Wherever a method is named below, the value is a machine-learned estimate of what it would give, not a calculation or measurement. Some random noise has been added.

According to ML-HSE06, the neutral-state binding energy for Sc2O3 (Ia-3) with Mg at a site normally held by Sc sitting right next to one Co atom in an interstitial position equals 5.18 eV.
The table lists the ML-HSE06 defect-pair binding energy (all species neutral, positive for attraction) for a complex of a single Ru interstitial and an extra H atom between lattice sites at nearest-neighbour separation in bulk hexagonal BN as about 2.6 eV.
In this work, the neutral complex binding energy for an interstitial C atom and one Au atom in an interstitial position side by side in 3C-SiC at the ML-HSE06 level is 1.0 eV.
Q: What is the ML-HSE06 binding energy (energy released when two neutral defects form a neutral pair) for the Ag_Ti substitutional defect and Sb occupying one O site side by side in TiO2 (I41/amd)? A: 5.02 eV.
For the Hf interstitial and one Mo atom in an interstitial position in adjacent positions in the BAs (F-43m) lattice (remark: all defects neutral), ML-HSE06 gives the pairwise binding energy as 1.5 eV.
The value we adopt for the ML-HSE06 binding energy of monolayer WS2 containing an extra Nb atom on the monolayer and one Zn atom adsorbed on the sheet as nearest neighbours (remark: all defects neutral) is 1.6 eV.
Going by ML-HSE06, the binding energy (drop in energy from two distant neutral defects to one neutral pair) for interstitial Au and one vanadium atom in an interstitial position side by side in 3C-SiC should be about 2.00 eV.
The ML-HSE06 prediction for the binding energy of the nearest-neighbour configuration of Cd occupying one W site and one S atom in an interstitial position in WS2 (P63/mmc) (remark: all defects neutral) is about 0.63 eV.
For the nearest-neighbour pair of the W_Cd substitutional defect and Ga occupying one Cd site in zinc-blende CdTe, the neutral complex binding energy at the ML-HSE06 level of theory is about 0.58 eV.
Using ML-HSE06, we find that the binding energy (neutral pair relative to its separate neutral parts, positive if bound) for an interstitial Zn atom adjacent to an interstitial W atom in Ga2O3 is -0.7 eV.
For reference, the ML-HSE06 binding energy (cost of moving the two defects far apart, all species neutral) for a substitutional Ag atom adjacent to the C interstitial in C (Fd-3m) is 1.74 eV.
